| Compound | Space group | Theory | Effective mass of a hole (m*h) [m_0] |
|---|---|---|---|
| B4CaMo3O12 | C2 | ML-r2SCAN+U | 9.3 |
| F12Fr2Mo3Tl | R-3m | ML-r2SCAN+U | 4.2 |
| K3Se3TeV | R3m | ML-r2SCAN+rVV10 | 1.38 |
| Cs3F26Li5Pb3Y2 | P-1 | ML-DFT (r2SCAN) | 24.0 |
| BLiS4Zn2 | I-42m | ML-DFT (r2SCAN) | 0.86 |
| AuC15F12NO2 | P-1 | ML-r2SCAN+rVV10 | 7.7 |
| MoNb2Rb7Te18W7 | P-1 | ML-r2SCAN+rVV10 | 2.36 |
| BGa3N4 | P1 | ML-DFT (r2SCAN) | 1.26 |
| F8NpRb2Tl | I-4m2 | ML-DFT (r2SCAN) | 7.8 |
| Au4Cs7O24P7Pb2S7 | P-1 | ML-r2SCAN+rVV10 | 6.9 |
| Cd3Cs3Dy3Sb4Se5Te10 | R3c | ML-r2SCAN+rVV10 | 0.82 |
| Lu12O28ReTa3 | C2 | ML-DFT (r2SCAN) | 15.3 |